Crystal; Symmetry; System; Theory; Formation energy [eV]
sodium thallium sulfide (Na3TlS2); P4_2/mnm, tetragonal; neutral S monovacancy, S-rich; ML-DFT (r2SCAN); 3.51
Ca-Pt compound Ca7Pt3; P6_3mc, hexagonal; neutral Pt monovacancy, Pt-rich; ML-DFT (r2SCAN); 2.32